Rough figures, taken from calculations and perturbed at random.

System: C on O's site next to W on Hf's site in HfZrO4 (Pc, an ordered alloy); functional: approximate HSE06 hybrid DFT; association energy (neutral pair from neutral constituents, positive means attraction): 3.6 eV.
The approximate HSE06 hybrid DFT value of the association energy (neutral pair from neutral constituents, positive means attraction) for an aluminum atom occupying a zirconium lattice site next to a nitrogen atom occupying an oxygen lattice site in monoclinic HfZrO4 (hafnium zirconate) (No. 7, atomically ordered alloy) is 1.54 eV.
Here the association energy (neutral pair from neutral constituents, positive means attraction) for a carbon atom occupying a nitrogen lattice site next to a fluorine atom occupying a nitrogen lattice site in hexagonal gallium mononitride is given by approximate HSE06 hybrid DFT as 2.55 eV.
Note that the approximate HSE06 hybrid DFT association energy (neutral pair from neutral constituents, positive means attraction) for a gallium atom occupying a silicon lattice site next to a tin atom occupying a germanium lattice site in zincblende GeSi (No. 216, atomically ordered alloy) (remark: Sn_Ge(0) can rearrange into a lower defect) is 0.1 eV.
Next is a hafnium atom occupying an aluminum lattice site next to a hafnium atom occupying an aluminum lattice site in wurtzite aluminium nitride, where approximate HSE06 hybrid DFT puts the association energy (neutral pair from neutral constituents, positive means attraction) at about 1.83 eV.
With approximate HSE06 hybrid DFT, the association energy (neutral pair from neutral constituents, positive means attraction) for Sn on Ga's site next to Zn on Ga's site in InGaZnO4 (P2/m, an ordered alloy) is 2.82 eV.
We report the approximate HSE06 hybrid DFT association energy (neutral pair from neutral constituents, positive means attraction) for a boron atom occupying a silicon lattice site next to a gallium atom occupying a silicon lattice site in α-quartz silicon(IV) oxide (No. 154) (remark: the host may rearrange around B_Si–Ga_Si(0)) as about 0.9 eV.
Result for a tungsten atom occupying an indium lattice site next to hydrogen in an interstitial position in monoclinic InGaZnO4 (indium gallium zinc oxide) (No. 10, atomically ordered alloy), approximate HSE06 hybrid DFT level, association energy (neutral pair from neutral constituents, positive means attraction): about -0.24 eV.
Property: association energy (neutral pair from neutral constituents, positive means attraction); system: a magnesium atom occupying a zinc lattice site next to hydrogen in an interstitial position in wurtzite zinc monoxide (No. 186); approximate HSE06 hybrid DFT value: -0.04 eV.
Within approximate HSE06 hybrid DFT, the association energy (neutral pair from neutral constituents, positive means attraction) for a silver atom occupying a zinc lattice site next to a vacancy on the zinc sublattice in zincblende zinc monosulfide (No. 216) (remark: the host may rearrange around Ag_Zn–v_Zn(0); Ag_Zn–v_Zn can rearrange into a lower defect) comes to about 0.33 eV.
Approximate HSE06 hybrid DFT | a lanthanum atom occupying a hafnium lattice site next to a scandium atom occupying a hafnium lattice site in monoclinic HfZrO4 (hafnium zirconate) (No. 7, atomically ordered alloy) (remark: the host may rearrange around La_Hf–Sc_Hf(0)) | association energy (neutral pair from neutral constituents, positive means attraction) | about 1.03 eV
The association energy (neutral pair from neutral constituents, positive means attraction) for Al on Zr's site next to Ta on Hf's site in HfZrO4 (Pc, an ordered alloy), according to approximate HSE06 hybrid DFT, is 3.51 eV.
Q: What is the approximate HSE06 hybrid DFT association energy (neutral pair from neutral constituents, positive means attraction) for a germanium atom occupying an aluminum lattice site next to a vacancy on the aluminum sublattice in wurtzite aluminium nitride (No. 186) (remark: v_Al can rearrange into a lower defect)? A: about 4.37 eV.
The association energy (neutral pair from neutral constituents, positive means attraction) obtained with approximate HSE06 hybrid DFT for magnesium at a substitutional site next to nitrogen at a substitutional site in cubic diamond (carbon) is 4.99 eV.
Q: What is the approximate HSE06 hybrid DFT association energy (neutral pair from neutral constituents, positive means attraction) for Si on C's site next to Ti on Si's site in 4H-SiC (P63mc)? A: 0.11 eV.
Applied to a carbon atom occupying a nitrogen lattice site next to a vacancy on the nitrogen sublattice in sinoite (disilicon dinitride oxide) (remark: C_N–v_N(0) can rearrange into a lower defect; C_N–v_N can rearrange into a lower defect; v_N(0) can rearrange into a lower defect; v_N can rearrange into a lower defect), approximate HSE06 hybrid DFT gives the association energy (neutral pair from neutral constituents, positive means attraction) as about 2.06 eV.
Modelling Be on Si's site next to S on C's site in 4H-SiC (P63mc) with approximate HSE06 hybrid DFT, one finds that the association energy (neutral pair from neutral constituents, positive means attraction) is about 7.17 eV.
For In on Hf's site next to Zr on Hf's site in monoclinic HfO2 (P21/c), the association energy (neutral pair from neutral constituents, positive means attraction) at the approximate HSE06 hybrid DFT level of theory is 0.55 eV.
